TaO(PO4) (space group #62) by ML-r2SCANh => predicted band gap 4.50 eV
cerium chromium nitride (Ce2CrN3) (space group #71) by ML-DFT-r2SCAN => plasma frequency 1.39 eV
Pd4Pt4Ag (space group I4/mmm) by ML-DFT-r2SCAN => shear modulus 60 GPa
CaGeBr4 (space group #62) by ML-r2SCAN+rVV10 => mean electron mass 0.84 electron masses
Pd(110)–ML Sb2Te3 interface by ML-r2SCAN+rVV10 with HSE06 band edges (remark: this method failed a lab check) => electron barrier 0.07 eV
Cs14Ta7Cu7Ge3Se32 (space group #14) by ML-DFT-HSE06 => predicted band gap 2.18 eV
intermetallic RhNi4 (space group #166) by ML-DFT-r2SCAN => bulk modulus 224 GPa
potassium iron oxide (KFe5O8) (space group #165) by ML-r2SCAN+U => bulk modulus 144 GPa
Fe4Co3Pt (space group R-3m), (01-12) surface by ML-DFT-r2SCAN => adsorption energy of N by r2SCAN -0.70 eV
C16H8F8I4S2 (space group #2) by ML-r2SCAN+rVV10 => bulk modulus 11.1 GPa
RhCuTeSe (space group #14), neutral vacant Cu site, Cu-rich limit by ML-r2SCAN+rVV10 => defect formation energy 0.25 eV
Mn (space group #217), dilute Si impurity by ML-DFT-r2SCAN => heat of solution from its element -0.95 eV
TiO(VO3)2 (space group #36) by ML-r2SCAN+rVV10 => bulk modulus 75 GPa
CuZn(110)–ML MoTe2 interface by ML-r2SCAN+rVV10 => unrelaxed work of separation 0.70 J/m²
InGaN2(100) [wurtzite (11-20)]/Cr3C(001) interface by ML-r2SCAN+rVV10 (remark: this method failed a lab check) => work of separation 4.08 J/m²
potassium bismuth oxide (KBiO2) (space group #57) by ML-DFT-r2SCAN => bulk modulus 27.7 GPa
thallium cerium silver telluride (Tl2CeAg2Te4) (space group #12), (20-1) slab by ML-r2SCAN+rVV10 => surface energy 0.34 J/m²
francium chromium arsenide (Fr2CrAs2) (space group #72), (100) slab by ML-RPBE => adsorption energy of OH by RPBE -0.67 eV
amorphous Al48As35Ti17 oxide by ML-DFT-r2SCAN (remark: a learned potential made the glass) => predicted gap with tail states 3.16 eV
intermetallic CaCuZnAl3 (space group #187) by ML-DFT-r2SCAN => bulk modulus 80 GPa
YF3 (space group Pnma) by ML-DFT-HSE06 => predicted band gap 10.30 eV
MgBAlTeO3 (space group #1), temp. 300 K by ML-r2SCAN+rVV10 => isotopically pure lattice thermal conductivity 7.7 W/(m K)
interface between LaRh and HfSiO4 by ML-DFT-r2SCAN (remark: a learned potential made the glass) => unrelaxed work of separation 1.98 J/m²
non-crystalline Si0.44Y0.31Al0.25O1.25N0.31 by ML-r2SCAN+rVV10 (remark: a learned potential made the glass) => density 3.64 g/cm³
EuH2Cl (space group #166) by ML-r2SCAN+rVV10 => hole mass 1.22 m_e
LaAc(BO3)2 (space group #15) by ML-DFT-HSE06 => electronic permittivity 3.21
thallium zinc telluride (Tl2ZnTe2) (space group #15), (110) slab, from the bulk band edges by ML-DFT-HSE06 => ionization potential 4.52 eV
CsB4C2N3 (space group #156) by ML-DFT-r2SCAN => static permittivity 7.6
interface of InAlSb (In fraction 0.5625) with InAlP (In fraction 0.875) grown on InP(001) by ML-HSE06+SOC (remark: this method failed a lab check) => electron barrier from the first layer into the second -0.31 eV
NiSi(111) deposited on Ca2Ge(100) by ML-r2SCAN+rVV10 with HSE06 band edges (remark: this method failed a lab check) => electron barrier 0.40 eV
intermetallic IrAl(211) (space group #221) by ML-DFT-r2SCAN => adsorption energy of OOH by r2SCAN 2.68 eV
interface of Al0.3125Ga0.6875As0.5625P0.4375 with In0.25Al0.75As0.3125P0.6875 grown on GaAs0.125P0.875(001) by ML-HSE06+SOC (remark: this method failed a lab check) => hole barrier from the first layer into the second 0.30 eV